Estimated by a model fitted to DFT

ML-predicted HSE06 gives the sodium interstitial adjacent to the oxygen interstitial in C (Fd-3m, no. 227) a binding energy of the complex (energy cost of separating the pair) for Fermi energy at the conduction band edge of 3.55 eV. estimated HSE06 predicts that a carbon dopant on an oxygen site adjacent to a calcium dopant on a silicon site in alpha-quartz SiO<sub>2</sub> (P3<sub>2</sub>21, no. 154) has a binding energy of the complex (energy cost of separating the pair) for neutral defects of 4.95 eV.